# Machine-learning estimates for real and hypothetical materials (not calculations)

Task: estimate the ML-HSE06 hybrid DFT result for cubic UNi₂Sn.
Answer: estimated band-gap energy 0.00 eV

Task: estimate the ML-HSE06 hybrid DFT result for Gd2 Ge1 Ir3 Sc1 [Pmm2, #25].
Answer: estimated band-gap energy 0.00 eV

Q: What does ML-HSE06 hybrid DFT give for the rubidium lithium beryllium fluoride RbLiBeF₄ [I-4, #82]?
A: The estimated band-gap energy is 9.52 eV.

Q: What does ML-HSE06 hybrid DFT give for the lutetium gold antimonide Lu₃Au₃Sb₄ [I-43d, #220]?
A: The estimated band-gap energy is 0.99 eV.

Q: What does ML-GW (G0W0 from r²SCAN) give for B1 F2 Ga1 O3 Sr1 [P6₃/m, #176]?
A: The estimated band-gap energy is 8.63 eV.

Task: estimate the ML-HSE06 hybrid DFT result for the barium copper neptunium sulfide Ba₄Cu₂NpS₉ [P321, #150].
Answer: estimated band-gap energy 0.99 eV

Q: What does ML-HSE06 hybrid DFT give for the barium cadmium arsenide Ba₂Cd₂As₃ [C2/m, #12]?
A: The estimated band-gap energy is 0.65 eV.

Q: What does ML-GW (G0W0 from HSE06) give for the cadmium silver mercury bromide Cd₃Ag₂Hg₅Br₁₂ [Cm, #8]?
A: The estimated band-gap energy is 3.17 eV.

Task: estimate the ML-HSE06 hybrid DFT result for C₁₀H₁₅NO₂ [P-1, #2].
Answer: estimated band-gap energy 4.80 eV

Task: estimate the ML-G0W0 with spin-orbit coupling result for Ge7 O16 Si1 [Aem2, #39].
Answer: estimated band-gap energy 6.41 eV

Task: estimate the ML-HSE06 hybrid DFT result for the barium ruthenium oxide Ba₂Ru₃O₈ [C2/m, #12].
Answer: estimated band-gap energy 1.85 eV

Task: estimate the ML-HSE06 hybrid DFT result for the sodium gallium phosphide Na₃GaP₂ [Ibam, #72].
Answer: estimated band-gap energy 1.84 eV

Task: estimate the ML-HSE06 hybrid DFT result for C₃H₅LiO₂ [P2₁/c, #14].
Answer: estimated band-gap energy 7.02 eV

Q: What does ML-HSE06 hybrid DFT give for the lithium cobalt oxide Li₃Co₉O₁₆ [C222, #21]?
A: The estimated band-gap energy is 2.93 eV.

Q: What does ML-HSE06 hybrid DFT give for F5 Li1 O1 Te1 [P1, #1]?
A: The estimated band-gap energy is 4.99 eV.

Task: estimate the ML-PBE0 result for the sodium scandium lead oxide NaScPb₂O₆ [R-3, #148].
Answer: estimated band-gap energy 3.72 eV